Neural-network predictions for possibly hypothetical materials:

When Te on O's site in SrYIn3O7 (Cc) (in the growth that favours it most) is calculated with ML-r²SCAN with HSE06 band edges (remark: further charges may be stable), the defect formation energy at the valence band maximum (q = -1) is 6.27 eV.

We ran ML-DFT-r2SCAN on Ca3Sm8 (Im-3m) and found that its optical absorption per unit volume of a small spherical particle in water between 400 and 700 nm is 24.3 μm²/μm³.

We ran ML-r²SCAN+U+rVV10 shifted to the HSE06 gap on monoclinic FeClF7 (Pc) and found that its estimated absorption onset relative to the band gap is 0.062 eV.

We ran ML-DFT-r2SCAN on LaHf2Ni9 (R-3m) and found that its net spin moment is 0.034 μ_B/atom.